ML-r²SCAN gives orthorhombic K₆SeS₂ (Immm) a modulus of rigidity (G) of 9 GPa.

ML-r²SCAN predicts that tetragonal MoPd₆Au (P4/mmm) has a modulus of rigidity (G) of 73 GPa.

ML-r²SCAN gives tetragonal MnFe₂S₄ (I-42m) a modulus of rigidity (G) of 18 GPa.

ML-r2SCAN+rVV10 predicts that triclinic B₅H₄ (P1) has a modulus of rigidity (G) of 6 GPa.

ML-r²SCAN predicts that hexagonal Ti₆Ga₂C (P-62m) has a modulus of rigidity (G) of 88 GPa.

ML-r²SCAN gives tetragonal Ru₂WSi (I4/mmm) a modulus of rigidity (G) of 106 GPa.

ML-r²SCAN gives rhombohedral Na₆Ba₂SrTe₆ (R-3) a modulus of rigidity (G) of 15 GPa.

ML-r²SCAN predicts that lacunar spinel AlV₄S₈ (F-43m) has a modulus of rigidity (G) of 50 GPa.

ML-r²SCAN predicts that orthorhombic YGa₂ThO₅N (Pmc2₁) has a modulus of rigidity (G) of 95 GPa.

ML-r²SCAN predicts that cubic CdSe (F-43m) has a modulus of rigidity (G) of 15 GPa.

ML-r²SCAN gives monoclinic Sc₃BeNbSi₄ (Pm) a modulus of rigidity (G) of 89 GPa.

ML-r2SCAN+rVV10 gives K5Sn5As2P3 (P-1) a modulus of rigidity (G) of 13 GPa.

ML-r2SCAN+rVV10 gives trigonal MgNi₂Bi (P3) a modulus of rigidity (G) of 32 GPa.

ML-r2SCAN+rVV10 predicts that Rb2CaV3Sb2At6Pb (P-1) has a modulus of rigidity (G) of 9 GPa.

ML-r2SCAN+D4 predicts that tetragonal Sr₃B₂Pb₃S₉ (P4/nmm) has a modulus of rigidity (G) of 20 GPa.

ML-r2SCAN+rVV10 predicts that Sr2Ir (Pnma) has a modulus of rigidity (G) of 17 GPa.